About these data: all values are estimated by a machine-learned model of the named method and are neither calculated nor measured. Some random noise has been added.

What does surrogate DFT-HSE06 give for the binding energy Eb (energy cost of separating the pair) for neutral defects of Nb(Zn)-W(Ga) in InGaZnO₄ (P2/m, an ordered alloy)? about -0.5 eV.
Surrogate DFT-HSE06 | an extra F atom on the monolayer directly beside a single Pd adatom in single-layer MoTe2 | pairing energy (isolated neutral defects minus neutral pair, positive if bound) | 1.5 eV
Estimated binding energy (positive if they attract) (between neutral defects) for Si on N's site next to interstitial Au in wurtzite GaN (P63mc) (surrogate DFT-HSE06): 1.3 eV.
The surrogate DFT-HSE06 value of the Eb (energy released on pairing) for neutral pair from neutral constituents for a niobium–tantalum defect pair (Nb_Zn–Ta_Zn) in OZn is -0.6 eV.
In this work, the association energy (neutral pair from neutral constituents, positive if bound) for the vacancy–Au complex (V_Si–Au_i) in ZrSiO4 (I41/amd) at the surrogate DFT-HSE06 level is 8.5 eV.
Question: For the (Ru(i) + V(O)) complex in cubic scandium(III) oxide, what is the E_b (> 0 is attractive) for neutral pair from neutral constituents in surrogate DFT-HSE06? Answer: about 1.9 eV.
Within surrogate DFT-HSE06, the pair binding energy for neutral pair from neutral constituents (energy cost of separating the pair) for a Ca–W defect pair (Ca_{C}–W_{C}) in diamond (carbon) comes to 1.88 eV.
For the Ag_i-Ti_i associate in aluminum nitride AlN, surrogate DFT-HSE06 gives the Eb (energy cost of separating the pair) for neutral pair from neutral constituents as 1.12 eV.
This section concerns Ta on Hf's site next to Te on O's site in monoclinic HfO2 (P21/c), whose binding energy of the complex (neutral defects, positive if bound) in surrogate DFT-HSE06 is 0.2 eV.
We consider Pd on Ga's site next to interstitial Al in wurtzite GaN (P63mc), for which the surrogate DFT-HSE06 E_b (neutral pair from neutral constituents, positive = bound) is 3.61 eV.
Surrogate DFT-HSE06 E_b (neutral pair from neutral constituents, positive if bound) for the V_O–As_O center in tetragonal ZrSiO₄ (#141): 2.63 eV.
[surrogate DFT-HSE06] The complex binding energy for neutral defects (positive if bound) for a Mn interstitial adjacent to a Mn interstitial (Mnᵢ–Mnᵢ) in h-BN (P6₃/mmc, No. 194) is about 1.2 eV.
